{"compound": "Ti3Al (0001) (P63/mmc) on top of AlN (11-20) (P63mc)", "method": "ML-r2SCAN+rVV10 with HSE06 band edges", "remark": "this method failed a lab check", "electron barrier [eV]": 2.3}
{"compound": "amorphous W56Ta34Hf10 oxide", "method": "ML-r2SCAN+rVV10", "remark": "a learned potential made the glass", "density [g/cm³]": 6.2}
{"compound": "ScRh/diamond (110) Schottky contact", "method": "ML-r2SCAN with HSE06 band edges", "remark": "this method failed a lab check", "electron barrier [eV]": 4.3}
{"compound": "ZrTiO4", "space_group": "P2/c, #13", "system": "point defect F(O)", "method": "ML-HSE06", "remark": "further charges may be stable", "transition level above valence band (+1/0) [eV]": 3.9}